Estimates, from a fitted model

# ML-estimated heat of formation [eV/atom]; ML-estimated linear thermal expansion coefficient [10⁻⁶/K]; ML-estimated thermal conductivity [W/(m K)]; ML-estimated Youngs modulus [GPa]
Cd-Co compound CdCo, 0.12, 15.9, 24.3, 109
InNa₃SbCl₁₁, -1.45, 31.2, 0.69, 14.7
Ca3Se4 (P42/mbc), -1.84, 15.5, 1.56, 58
InCl₃ (indium chloride), -1.40, 29.6, 1.69, 20.0
Ba-Hg compound BaHg₂ (P6₃/mmc, #194), -0.54, 24.8, 8.9, 34.4
Li₂HfFeSe₄ (lithium hafnium iron selenide), -1.20, 15.8, 1.35, 59
Cr₂Se₄O₁₁, -1.31, 15.1, 3.22, 62
Ag₂MgSnS₄ (silver magnesium tin sulfide), -0.65, 5.0, 0.90, 43.2
Ba2GeI6, -1.42, 28.6, 0.356, 22.6
Sb2SeO6, -1.30, 11.7, 4.18, 96
Ir-Ag compound IrAg, 0.28, 9.9, 48.0, 202
CdHCl, -0.62, 24.5, 1.36, 23.2
Dy₂₁Rb₆S₃₄Cl (C2/m, #12), -2.26, 13.7, 1.44, 69
BeAl₂Cl₈ (beryllium aluminum chloride), -1.79, 27.1, 1.17, 15.2
La₅InAgSbTe₁₁, -1.26, 13.5, 0.55, 56
IOSb, -0.93, 22.7, 1.51, 37.3
Ca₃Sr₄Te₃O₁₅, -2.61, 10.2, 2.34, 159
Ni₃As (nickel arsenide), -0.32, 14.5, 13.5, 147
Ta-Cd compound TaCd₂, 0.12, 12.9, 22.2, 141
SbS₀.₆₃Se₀.₃₇I, -0.31, 23.9, 0.75, 27.1
YRhO₃ (yttrium rhodium oxide) (Pnma, #62), -2.50, 8.3, 5.1, 211
SbHf, -0.73, 9.9, 13.2, 141
CsReS₄ (cesium rhenium sulfide), -0.72, 28.4, 1.48, 16.9
Y5Pd2, -0.58, 13.8, 1.06, 45.8
O₂P₇ (C2/m, #12), -0.55, 14.8, 8.1, 42.7
DyCuO₃ (dysprosium copper oxide), -2.32, 9.6, 4.80, 175
K2MnO3, -1.90, 21.5, 2.13, 65
Ca3Tb2Si3BiO8, -3.01, 9.8, 2.37, 117
Pr₂AgBr₇ (praseodymium silver bromide), -1.90, 25.8, 0.409, 30.4
Te0.12Se0.88, -0.01, 29.1, 1.13, 31.4
ZrSiS4, -1.31, 10.0, 2.85, 62
Si₂NI₅, -0.46, 26.2, 1.06, 14.1